# A fitted model's guesses for materials that may not exist (not simulated directly)

With an ML model of a learned potential, we obtain for glassy Mg0.74Al0.23Sc0.03Ox a density of 2.96 g/cm³.
With ML-r2SCAN and r2SCAN+rVV10, we obtain for TiMgAg2Se4 in I-4 a static dielectric constant of 10.0.
With ML-HSE06, we obtain for glassy Ta0.59Si0.41Ox (remark: a learned potential made the glass) an estimated gap with tail states of 4.96 eV.
With ML-r2SCAN+rVV10, we obtain for Zn3SrCl8 in Pm-3m a mean electron effective mass of 0.42 m_e.
With ML-r2SCAN, quasi-harmonic to first order, we obtain for ZnFe2GeN4 in Pmn21 a mean linear thermal expansion at 300 K by r2SCAN of 4.1 10⁻⁶/K.
Calculations on La3MoAs5 in P1 with ML-r2SCAN+rVV10 yield an estimated band gap of 0.00 eV.
Calculations on the junction between BaxSr1−xHfO3 (x = 0.5) and LaxY1−xScO3 (x = 0.5), pseudomorphic on LaIn0.25Y0.75O3(001) with an ML model of a dielectric-dependent hybrid + spin-orbit coupling (remark: this method failed a lab check) yield a hole barrier from the first layer into the second of -0.46 eV.
Calculations on C30H28N4 in P-1 with ML-r2SCAN+rVV10 (remark: without LO-TO splitting) yield a highest zone-center phonon frequency of 3208 cm-1.
Calculations on 4H-SiC covered by a-BeO0.61N0.26 with ML-r2SCAN with hybrid band edges (remark: a learned potential made the glass; this method failed a lab check) yield an electron barrier of 1.76 eV.
With ML-r2SCAN+rVV10, we obtain for a CaSnO3(100) [Pnma]/PbSe(111) [Fm-3m] junction (remark: this method failed a lab check) a work of separation of 0.50 J/m².
Calculations on the BaF2(110) [Fm-3m]/ZnO(11-20) [P6_3mc] interface with ML-r2SCAN+rVV10 with HSE06 band edges yield a valence offset (film less substrate) of -2.85 eV.
With ML-r2SCAN, we obtain for Na2FrF3 in Immm a mean electron effective mass of 0.44 m_e.